ML-r2SCAN gives Hf<sub>2</sub>TaAs<sub>5</sub>B<sub>2</sub> (P4/mbm) a plasma frequency of 3.47 eV. ML-r2SCAN predicts that YAg<sub>9</sub>In<sub>2</sub> (R-3m) has a plasma frequency of 4.71 eV. ML-r2SCAN predicts that Sc<sub>3</sub>Sn<sub>5</sub> (Pnma) has a plasma frequency of 2.78 eV. ML-r2SCAN predicts that Sc<sub>4</sub>PtCu<sub>3</sub> (R-3m) has a plasma frequency of 4.61 eV. ML-r2SCAN predicts that monoclinic ReSi4V (P2_1/m) has a plasma frequency of 1.80 eV. ML-r2SCAN, from the Fermi surface gives Ta<sub>2</sub>Pd<sub>9</sub>Al (P4/mmm) a mean plasma frequency of 2.54 eV. ML-r2SCAN gives Cd<sub>5</sub>In<sub>5</sub>Ag<sub>2</sub>Pt (P3m1) a plasma frequency of 6.06 eV. ML-r2SCAN, from the Fermi surface gives Ni<sub>2</sub>PdSn (Fm-3m) a mean plasma frequency of 6.34 eV.